Properties predicted by machine learning for known or invented materials.

- 1L TiS3 on an Ir(111) electrode: ML-r2SCAN+rVV10 energy per unit area to separate the interface into unrelaxed slabs 2.1 J m-2
- monolayer HfSe2 on AuIn2(111): ML-r2SCAN+rVV10 energy per unit area to separate the interface into unrelaxed slabs 0.5 J m-2
- monolayer BiOI on graphite: ML-r2SCAN+rVV10 energy per unit area to separate the interface into unrelaxed slabs 0.3 J m-2
- 1L WS2 on a Bi(01-12) electrode: ML-r2SCAN+rVV10 energy per unit area to separate the interface into unrelaxed slabs 0.3 J m-2